ML-DFT-r2SCAN gives SrAg2O2 [P-4c2, #116] a c-axis hole mass mh,c of 2.0 m_e.
ML-r2SCAN+rVV10 gives Ca2Cd9Hg4Te3S12 [I-4m2, #119] a predicted band gap volume deformation potential of -1.7 eV.